Mg2SnGeN4 in Pmn21 | ML-DFT (r2SCAN) | absolute value of the hydrostatic piezoelectric modulus dh: 0.72 pC/N
CdSe in F-43m | ML-r2SCAN+rVV10 and r2SCAN | absolute value of the hydrostatic piezoelectric modulus dh: 0.00 pC/N
Ca2BrO(PO4)2F in P21 | ML-DFT (r2SCAN) | absolute value of the hydrostatic piezoelectric modulus dh: 1.82 pC/N
CuGaAl4Se8 in C2 | ML-DFT (r2SCAN) | absolute value of the hydrostatic piezoelectric modulus dh: 0.17 pC/N
CrSbTe in P213 | ML-r2SCAN+rVV10 and r2SCAN | absolute value of the hydrostatic piezoelectric modulus dh: 0.00 pC/N
BaB4O7 in Pmn21 | ML-DFT (r2SCAN) | absolute value of the hydrostatic piezoelectric modulus dh: 1.50 pC/N
ordered Cd0.25Zn0.75Te in I-42m | ML-r2SCAN+rVV10 and r2SCAN | absolute value of the hydrostatic piezoelectric modulus dh: 0.00 pC/N
Mg3MnTe4 in P-4m2 | ML-r2SCAN+rVV10 and PBEsol+U | absolute value of the hydrostatic piezoelectric modulus dh: 0.00 pC/N
Ag2CrPS4 in I-4 | ML-DFT (r2SCAN) | absolute value of the hydrostatic piezoelectric modulus dh: 0.03 pC/N
Ba2PoF8 in Imm2 | ML-DFT (r2SCAN) | absolute value of the hydrostatic piezoelectric modulus dh: 2.95 pC/N
ZnCd3Te3Se in P1 | ML-r2SCAN+rVV10 and r2SCAN | absolute value of the hydrostatic piezoelectric modulus dh: 0.31 pC/N
LaLu3BiS11 in C2 | ML-r2SCAN+rVV10 and r2SCAN | absolute value of the hydrostatic piezoelectric modulus dh: 3.74 pC/N
FeLiCrF6 in C2 | ML-r2SCAN+U and HSE06 | absolute value of the hydrostatic piezoelectric modulus dh: 0.47 pC/N
BeCdS2 in Pmc21 | ML-r2SCAN+rVV10 and r2SCAN | absolute value of the hydrostatic piezoelectric modulus dh: 0.52 pC/N
CuCoAs2O7 in P1 | ML-r2SCAN+U and HSE06 | absolute value of the hydrostatic piezoelectric modulus dh: 6.07 pC/N
BaCaFeBi2 in Cmc21 | ML-r2SCAN+rVV10 and r2SCAN | absolute value of the hydrostatic piezoelectric modulus dh: 1.90 pC/N
Mg28Zn3Se22S9 in P-4n2 | ML-r2SCAN+rVV10 and r2SCAN | absolute value of the hydrostatic piezoelectric modulus dh: 0.00 pC/N
Ca2MgGe2O7 in P-421m | ML-DFT (r2SCAN) | absolute value of the hydrostatic piezoelectric modulus dh: 0.00 pC/N
SrB5O7F3 in Cmc21 | ML-DFT (r2SCAN) | absolute value of the hydrostatic piezoelectric modulus dh: 6.66 pC/N
Sb2Te2S in R3m | ML-r2SCAN+rVV10 and r2SCAN | absolute value of the hydrostatic piezoelectric modulus dh: 17.39 pC/N
Cu2BeSiTe2S2 in C2 | ML-DFT (r2SCAN) | absolute value of the hydrostatic piezoelectric modulus dh: 0.59 pC/N
Mg4AlGaAs2O12 in P1 | ML-DFT (r2SCAN) | absolute value of the hydrostatic piezoelectric modulus dh: 1.04 pC/N
Y9In2Sn3Au5Se4O21 in P212121 | ML-DFT (r2SCAN) | absolute value of the hydrostatic piezoelectric modulus dh: 0.03 pC/N
SrZn(YO3)F in P-6 | ML-DFT (r2SCAN) | absolute value of the hydrostatic piezoelectric modulus dh: 0.18 pC/N